Estimated by a model fitted to DFT

## YF3 (space group Pnma), Au migration by the interstitial mechanism, orthorhombic, charge +1
surrogate r2SCAN meta-GGA results
migration barrier: 1.14 eV

## MgO (space group Fm-3m), Cu migration by the interstitial mechanism, rock-salt, charge +2
ML-predicted r2SCAN meta-GGA results
migration barrier: 0.78 eV

## monoclinic Al2O3 (space group C2/m, no. 12), P–vacancy pair moving on the O sublattice, θ-phase, q=+1
estimated r2SCAN meta-GGA results
migration barrier: 2.75 eV

## cubic Si (space group Fd-3m, no. 227), Cl_i diffusion, diamond-cubic, q=-1
ML-predicted HSE06 hybrid DFT results
migration barrier: 1.2 eV

## monoclinic Ga2O3 (space group C2/m, no. 12), C–vacancy pair moving on the Ga sublattice, β-phase, q=-2
surrogate r2SCAN meta-GGA results
migration barrier: 2.96 eV

## hexagonal GaN (space group P63mc, no. 186), Ru_i diffusion, wurtzite, q=+3
ML-HSE06 hybrid DFT results
migration barrier: 2.1 eV

## cubic Al5Y3O12 (space group Ia-3d, no. 230), Ru_i diffusion, garnet, q=+4
estimated r2SCAN meta-GGA results
migration barrier: 1.51 eV

## SiC (space group P63mc), Re migration by the vacancy mechanism, 4H, on Si's site, paired with a vacancy of Si, charge -1
ML-r2SCAN meta-GGA results
migration barrier: 4.03 eV

## hexagonal BeO (space group P63mc, no. 186), La–vacancy pair moving on the Be sublattice, wurtzite, q=-1
ML-predicted HSE06 hybrid DFT results
migration barrier: 2.71 eV

## BN (space group F-43m), Y migration by the vacancy mechanism, zinc-blende, on B's site, paired with a vacancy of B, charge -3
ML-predicted r2SCAN meta-GGA results
migration barrier: 3.75 eV

## ZnO (space group P63mc), Bi migration by the interstitial mechanism, wurtzite, charge +1
surrogate r2SCAN meta-GGA results
migration barrier: 0.84 eV

## cubic Y2O3 (space group Ia-3, no. 206), Bi_i diffusion, bixbyite, q=+3
estimated r2SCAN meta-GGA results
migration barrier: 1.63 eV

## Cu2O (space group Pn-3m), N migration by the interstitial mechanism, cuprite, charge +3
ML-HSE06 hybrid DFT results
migration barrier: 0.93 eV

## cubic ZnSe (space group F-43m, no. 216), Si_i diffusion, zinc-blende, q=-2
estimated r2SCAN meta-GGA results
migration barrier: 0.93 eV

## Si3N4 (space group P63/m), Te migration by the interstitial mechanism, β-phase, charge 0
ML-predicted r2SCAN meta-GGA results
migration barrier: 0.2 eV

## cubic BAs (space group F-43m, no. 216), Ba–vacancy pair moving on the B sublattice, zinc-blende, q=+2
ML-estimated r2SCAN meta-GGA results
migration barrier: 3.84 eV